Estimated by a model fitted to DFT

ML-predicted r2SCAN+rVV10 predicts that PdHg(111) with an IrGe(001) overlayer has a separation work of 2.4 J/m². ML-predicted r2SCAN+rVV10 predicts that Ni3B(011) with a Tm(10-10) overlayer has a separation work of 4.3 J/m². ML-predicted r2SCAN+rVV10 predicts that SrMoO4(001) with a hexagonal GaN(10-10) overlayer has a separation work of 0.9 J/m². ML-predicted r2SCAN+rVV10 predicts that Nb3Ge(100) with an InTe(111) overlayer has a separation work of 2.4 J/m². ML-predicted r2SCAN+rVV10 gives Rh(100) with a TiC(100) overlayer a separation work of 3.5 J/m². ML-predicted r2SCAN+rVV10 predicts that P4mm PbTiO3(100) on R3c Ag3AsSe3(11-20) has a separation work of 0.5 J/m². ML-predicted r2SCAN+rVV10 predicts that Cmcm ScGe(001) on P63/mmc Ti2AlC(0001) has a separation work of 3.2 J/m². ML-predicted r2SCAN+rVV10 predicts that Y(0001) on WSi2(110) (molybdenum disilicide structure) (remark: this method has passed no lab check, and failed one on pairs that react) has an ideal work of separation (W_sep) of 3.3 J/m². ML-predicted r2SCAN+rVV10 predicts that AlGaAs2(112) [zincblende (110)] with a Ta(110) overlayer (remark: this method failed a lab check: work of separation) has a separation work of 2.6 J/m². ML-predicted r2SCAN+rVV10 gives Fddd TiSi2(010) on Pm-3m TmAu(110) a separation work of 2.5 J/m². ML-predicted r2SCAN+rVV10 predicts that LaCuO2(01-12) with a Ni3Se2(10-11) overlayer (remark: this method failed a lab check: work of separation) has a separation work of 0.7 J/m². ML-predicted r2SCAN+rVV10 predicts that tetragonal HfO2(101) with a HgPo(100) overlayer (remark: this method failed a lab check: work of separation) has a separation work of 0.5 J/m². ML-predicted r2SCAN+rVV10 predicts that Co2FeAl(110) with a NbSe3(001) overlayer has a separation work of 1.8 J/m². ML-predicted r2SCAN+rVV10 predicts that ZrW2(110) with a bcc W(110) overlayer has a separation work of 5.5 J/m². ML-predicted r2SCAN+rVV10 predicts that PtCoO2(0001) with a TiSi(210) overlayer has a separation work of 5.7 J/m². ML-predicted r2SCAN+rVV10 gives tetragonal BaTiO3(110) with a TiAl(101) overlayer (remark: this method failed a lab check: work of separation) a separation work of 2.1 J/m².